Machine-learning estimates, not calculations

LiGa(100)/K₂O(110) interface by estimated r2SCAN+rVV10 (remark: this method failed a lab check: work of separation) → work per unit area to separate the interface into two free surfaces 1.17 J m⁻²
TaP(001)/LaCuO₂(112̄0) interface by estimated r2SCAN+rVV10 (remark: this method failed a lab check: work of separation) → work per unit area to separate the interface into two free surfaces 2.54 J m⁻²
TaN(112̄0) [P6̄m2]/LiCl(100) interface by estimated r2SCAN+rVV10 (remark: this method failed a lab check: work of separation) → work per unit area to separate the interface into two free surfaces 0.7 J m⁻²
I4/m Ti5Te4(110) on Fm-3m TiC(100) by estimated r2SCAN+rVV10 → work per unit area to separate the interface into two free surfaces 0.88 J m⁻²
Ti₅Al₂C₃(0001)/TiIr₃(111) interface by estimated r2SCAN+rVV10 → work per unit area to separate the interface into two free surfaces 5.47 J m⁻²
Sr₄As₂O(101)/SnO₂(101) interface by estimated r2SCAN+rVV10 → work per unit area to separate the interface into two free surfaces 1.76 J m⁻²
Fe₂B(001)/Nb₃Te₄(101̄0) interface by estimated r2SCAN+rVV10 → work per unit area to separate the interface into two free surfaces 2.41 J m⁻²
Pd₂Si(112̄1)/tetragonal MoO₂(101) interface by estimated r2SCAN+rVV10 → work per unit area to separate the interface into two free surfaces 2.15 J m⁻²
N-terminated TaN(0001) (tungsten carbide type)/Pb(111) interface by estimated r2SCAN+rVV10 (remark: this method has passed no lab check, and failed one on pairs that react) → reversible work per unit area to separate the interface into two free surfaces 1.61 J m⁻²
Mo₃Ga(110)/Ta₂N(101̄0) interface by estimated r2SCAN+rVV10 → work per unit area to separate the interface into two free surfaces 5.06 J m⁻²
YSi(010)/RbLaO₂(0001) interface by estimated r2SCAN+rVV10 (remark: this method failed a lab check: work of separation) → work per unit area to separate the interface into two free surfaces 0.23 J m⁻²
Fm-3m TbN(100) on I4/mmm SnF4(001) by estimated r2SCAN+rVV10 → work per unit area to separate the interface into two free surfaces 1.3 J m⁻²
PbZrO₃(001)/SiSe₂(010) interface by estimated r2SCAN+rVV10 → work per unit area to separate the interface into two free surfaces 0.47 J m⁻²
DyH₂(111)/RbPrSe₂(101̄4) interface by estimated r2SCAN+rVV10 (remark: this method failed a lab check: work of separation) → work per unit area to separate the interface into two free surfaces 0.69 J m⁻²
Cu₂ZnSnS₄(100)/ZnO(112̄0) interface by estimated r2SCAN+rVV10 → work per unit area to separate the interface into two free surfaces 1 J m⁻²
Cu₂SnTe₃(010)/YSe(100) interface by estimated r2SCAN+rVV10 → work per unit area to separate the interface into two free surfaces 1.07 J m⁻²